Surrogate-model predictions

formula & method & remark & W_sep [J/m2] \\
\hline
tetragonal TiGa3(001)/cubic NaBr(100) & ML-predicted r2SCAN+rVV10 & this method failed a lab check: work of separation & 0.4 \\